Estimates from a network trained on simulations for possibly hypothetical materials (not calculations):

1. SrKAuTe3 in C2: ML-r2SCAN+rVV10 electron effective mass 0.4 electron masses
2. C10H6Li2O4 in P-1, lithium-site vacancy: ML-DFT-HSE06 (remark: further charges may be stable) transition level above valence band (0/-1) 0.9 eV
3. Ba2Si3O8 (dibarium trisilicate) in P21/c, substitutional potassium impurity at the barium site: ML-DD-RSH-CAM (remark: further charges may be stable) transition level above valence band (0/-1) 2.6 eV
4. Be in Al at 550 K: ML-DFT-r2SCAN free energy of segregation to grain boundaries -0.4 eV
5. orthorhombic Ca2SnO4(010)/tetragonal AgAlSe2(103) interface: ML-r2SCAN+rVV10 with HSE06 band edges valence offset (film less substrate) -2.0 eV
6. amorphous Si75Zr14B11 oxide: ML-r2SCAN+rVV10 (remark: a learned potential made the glass) density 2.5 g/cm³
7. Cu3Au(111) bonded to RuO2(100): ML-r2SCAN+rVV10 (remark: this method failed a lab check) work of separation 1.7 J/m²
8. ordered In0.8Ga0.2As in P-43m: ML-r2SCAN+rVV10 electron effective mass 0.05 electron masses